Estimated by a model fitted to DFT

bixbyite In2O3, nearest-neighbour pair of a single Y atom replacing In and Ca occupying one In site by ML-predicted HSE06 -> binding energy (positive if they attract) (Fermi level at the conduction band's bottom) 0.01 eV
α-quartz SiO2, Ba on the Si site paired with Zr on the Si site by ML-HSE06 -> binding energy (positive if they attract) (Ba_Si(-2) + Zr_Si(0) → Ba_Si–Zr_Si(-2)) 0.23 eV
α-Al2O3, one Cu atom in an interstitial position next to the Al monovacancy by surrogate HSE06 -> pair binding energy (v_Al(-3) + Cu_i(+1) → v_Al–Cu_i(-2)) 2.81 eV
4H-SiC, one B atom in place of a host Si atom and the La_Si substitutional defect side by side by estimated HSE06 -> energy released by the reaction B_Si(-1) + La_Si(-1) → B_Si–La_Si(-2) 0.05 eV
quartz-type GeO2, extra, interstitial H atom beside a Zr atom occupying a Ge site by estimated HSE06 -> binding energy of the pair in charge state +1 0.26 eV
β-Ga2O3, complex of chlorine substituting for oxygen and tellurium on the oxygen site by ML-predicted HSE06 -> binding energy (positive if they attract) (Fermi level at the conduction band's bottom) 0.15 eV
2H-WSe2 [P63/mmc], Zn atom occupying a W site next to Zr in place of one W atom by ML-estimated HSE06 -> binding energy for Zn_W(0) + Zr_W(-1) → Zn_W–Zr_W(-1) 0.68 eV
diamond, first-neighbour pair formed by Re occupying one C site and Sb at a site normally held by C by ML-predicted HSE06 -> equilibrium binding energy at mid-gap -1.14 eV
wurtzite GaN [P63mc], I on N's site next to a vacancy of Ga by ML-HSE06 -> pair binding energy at total charge +1 4.35 eV
CuAu-I ordered InGaAs2, 1NN complex of Sr at a site normally held by Ga with Cu at a site normally held by In, an ordered alloy by ML-estimated HSE06 -> binding energy (positive if they attract) (Cu_In(-1) + Sr_Ga(-1) → Cu_In–Sr_Ga(-2)) 0.17 eV
hafnon (HfSiO4), vacancy left by a missing Si atom paired with substitutional La on the Si site at nearest-neighbour distance by surrogate HSE06 -> binding energy (positive if they attract) (La_Si(-1) + v_Si(0) → La_Si–v_Si(-1)) 1.74 eV
zinc-blende GaAs, Ba on Ga's site next to Ti on Ga's site by surrogate HSE06 -> binding energy for E_F pinned at the valence band's top 0.09 eV